Output of a DFT surrogate (not simulated directly):

crystal & space group & case & functional & surface formation energy [J/m^2] \\
\hline
AlNi2Ag2Te9 & Imm2 & (141) surface & ML-r2SCAN+rVV10 & 0.4 \\